These notes report only estimates from a machine-learned model of what the named methods would give, not calculations or measurements. Some random noise has been added.

Using ML-estimated r2SCAN, we find that the energy of segregation (dopant at the optimal interface site minus dopant in the semiconductor) for the W interstitial at the boundary between Si(111) and a film of Ru (hcp) (remark: an idealized interface) is about -2.2 eV.
In ML-estimated r2SCAN, the best-site segregation energy (interface minus semiconductor interior) associated with interstitial B at the interface that SiGe(110) forms with Re (remark: an idealized interface) is about -3.5 eV.
Within the ML-estimated r2SCAN approximation, the interface segregation energy for the Cl interstitial at the junction of Pt3Si and SiGe(110) (remark: an idealized interface) takes the value -4.1 eV.
System: Sr(001) on rock salt-type ZrC(001) with O at a coverage of 1.38 ML trapped beneath the film (remark: not checked against measurements); functional: ML-estimated r2SCAN; relaxed separation work (lower of the values for leaving the impurity on the film or on the substrate): 0.1 J/m2.
Our ML-estimated r2SCAN+rVV10 estimate of the impurity-modified work of separation for In(101) deposited over 6.0e14 atoms/cm² of P on Al-ended LiAlO2(101) (γ-LiAlO2 structure) (remark: this method failed a lab check: a work of adhesion's change between two substrates) is 1.3 J/m².
The predicted pair stabilization energy (energy saved by combining two neutral defects into a neutral complex) for a complex of an interstitial Zn atom and the O interstitial at nearest-neighbour separation in SiGe (F-43m), using ML-estimated HSE06, is 0.9 eV.
For the V_Sn defect and Ag on the Sn sublattice on neighbouring sites in SnO, the association energy (energy released on pairing, with all species neutral) at the ML-estimated HSE06 level of theory is 0.2 eV.
Note that the ML-estimated HSE06 pair binding energy (energy of the isolated neutral defects minus that of the neutral pair) for Fe at a site normally held by Si and the Fe-on-Ge substitution side by side in SiGe, ordered as zinc blende (the real alloy is random) is 0.92 eV.
For the nearest-neighbour configuration of Sc on the Ge sublattice and C on the O sublattice in rutile GeO2, the ML-estimated HSE06 association energy (energy released on pairing, with all species neutral) is 0.4 eV.
The work of separation (relaxed, with the impurity staying on whichever surface gives the lower energy) obtained with ML-estimated r2SCAN for rutile-type IrO2(110) covered first with 4.2e14 atoms/cm² of C and then with Cu3Au(111) (remark: not checked against measurements) is 1.8 J/m².
We consider the Ag(111)/fluorite-type NiSi2(111) junction incorporating 1.4e15 F atoms per square centimetre (remark: not checked against measurements), for which the ML-estimated r2SCAN interfacial work of separation is 0.2 J/m².
